Crystal, Symmetry, System, Method, Remark, Result
amorphous Ta48Te29Si23 oxide, -, -, ML-r2SCAN with HSE06's shift, a learned potential made the glass; this method failed a lab check, estimated Tauc bandgap Eg 4.28 eV
Sn3Al on HfO2, -, -, ML-r2SCAN, a learned potential made the glass; this method failed a lab check, metal gate effective work function 3.80 eV
PtMgO3, R-3, -, ML-r2SCAN, -, bulk modulus B0 176 GPa
Cs3As9P2, Pbcn, -, ML-r2SCAN, -, optical dielectric constant calculated with r2SCAN 5.18
FeVLi2Na6Cl14, I212121, -, ML-HSE06, -, high-frequency dielectric constant 2.74
NbTmBa2O6, Fm-3m, Ge on the O site (Ge(O)), ML-DD-RSH-CAM, further charges may be stable; 4f levels left out, (0/−1) CTL above the VBM 4.13 eV
a-As27Sb42Te31, -, -, ML-r2SCAN+rVV10, a learned potential made the glass, elastic modulus 25.9 GPa
CuPd(110)/CdF2(111), -, -, ML-r2SCAN+rVV10, this method failed a lab check, work of separation W_sep 0.84 J/m2
AlAgGe2O6, C2/c, Cl on the O site (Cl(O)), ML-HSE06, further charges may be stable, (0/−1) CTL above the VBM 2.56 eV
NbEu6O12, R-3, -, ML-r2SCAN, -, ΔEf -3.16 eV atom⁻¹
amorphous SiO2/HfO2 stack with an oxide layer whose cations are 50% actinium and 50% protactinium, -, -, ML-r2SCAN, a learned potential made the glass; this method failed a lab check; the HfO2 is largely crystalline, ΔVT -0.351 V
La3GeTe2, C2/c, (110) surface, ML-r2SCAN+rVV10, -, work function 2.88 eV
"SrxPb1−xSnO3 (x = 0.5)/BiInO3 interface, strained to YInO3 (001)", -, -, an ML model of a dielectric-dependent hybrid+SOC, this method failed a lab check, valence band lineup (Sr0.5Pb0.5SnO3 measured from BiInO3) -0.34 eV
Cd2CaSbN, P4/mmm, -, ML-r2SCAN, without LO-TO splitting, highest phonon wavenumber at q = 0 (without LO–TO splitting) 390 cm-1
AgZr2, P4/nmm, -, ML-r2SCAN, -, ΔEf -0.08 eV atom⁻¹
CsGaTeS, C2/c, -, "ML-r2SCAN, quasi-harmonic to first order", -, r2SCAN-calculated average linear thermal expansivity at T = 300 K 27.3 ppm/°C
MoV2Bi2Rb2O12, Cc, (010) surface plane, ML-r2SCAN, -, ionisation energy 6.37 eV
"Mo3S4 on Si(001), with segregated Zn", -, -, ML-r2SCAN with HSE06 band edges, this method failed a lab check, n-SBH 0.44 eV
BaAlIO6, P312, -, ML-r2SCAN, -, effective mass of holes 6.9 m0
VNi3(101)/ZnAl2Se4(100), -, -, ML-r2SCAN+rVV10, this method failed a lab check, work of separation W_sep 2.24 J/m2
NbCu3SeS3, P-31m, "Cu diffusion via vacancies, ion charge: 2, path: the easiest", ML-HSE06 on a learned potential's paths, -, Em 0.90 eV
Sr4AgIn, C2/c, -, ML-PBEsol, -, shear modulus μ 9.0 GPa
Si, Fd-3m, Sb on a lattice site (Sb(Si)), ML-r2SCAN with HSE06 band edges, further charges may be stable, (+1/0) CTL above the VBM 1.11 eV
Ba2YFe3Te7, Pmmm, -, "ML-r2SCAN, quasi-harmonic to first order", -, r2SCAN-calculated average linear thermal expansivity at T = 300 K 17.1 ppm/°C
La4GeSbSe2, P2/m, -, ML-r2SCAN+rVV10, -, plasma frequency ωp 3.17 eV
ZnGa2Te4(100) on Ba2ZrS4(001), -, -, ML-r2SCAN+rVV10 with HSE06 band edges, -, valence band lineup (ZnGa2Te4 measured from Ba2ZrS4) -0.25 eV
"WGe2/Si(100) Schottky contact, with segregated Al", -, -, ML-r2SCAN, -, interfacial energy γ 1.06 J/m2
monoclinic ErP5O14, -, -, ML-r2SCAN, -, effective mass of holes 10.8 m0
a-Ta4As15Se81, -, -, an ML model of a learned potential, -, density 4.26 g/cm3
CH3EuO7S, Pnna, -, ML-r2SCAN+rVV10, -, effective mass of electrons 18.6 m0
RhZnF7, Imma, interstitial F (F(i)), ML-r2SCAN with HSE06 band edges, further charges may be stable, (0/−1) CTL above the VBM 1.78 eV
amorphous Ti63Cu37 oxide, -, -, ML-r2SCAN+rVV10, a learned potential made the glass, density 4.48 g/cm3